Estimates, from a fitted model

Columns: ML-estimated band gap [eV]; ML-estimated volume modulus [GPa]; ML-estimated Debye temperature [kelvin]; ML-estimated highest optical mode frequency [cm⁻¹]; ML-estimated mean atomic volume [Å³]
Sn0.65In0.35Bi2Te4: 0.25 35.8 151 150 32.9
Cs3Ta2AsS10.98N0.02: 2.2 16.8 167 540 28.1
Sr2TiS0.25O2.75F2: 2.8 84 381 820 14.54
Be2KBO3Cl2: 8.0 37.2 408 1300 16.09
PbCsOS4: 2.1 16.1 157 780 27.4
Bi6Nd3P2Cl3O15: 2.8 75 279 850 16.14
LuP11.44As1.56 [Fm-3c]: 0.61 46.3 364 510 20.1
Gd4Sb2WSe4O8: 1.5 84 263 660 17.79
KH2V3S9: 1.3 19.9 230 1200 20.1
NiSn6S8: 0.9 38.1 239 310 22.7
Li2SiAl2Se6: 3.6 32.4 256 490 23.4
Cd0.98Hg0.02Br2 [P-3m1]: 4.6 21.7 147 170 28.6
BeTmZn3SbS7: 2.4 56 289 520 20.5
Rb2PdF0.3I5.7: 1.1 13.8 107 240 38.8
Si0.96Ge0.04: 1.1 93 598 520 20.2
ZnTeS4: 2.0 24.9 226 400 24.1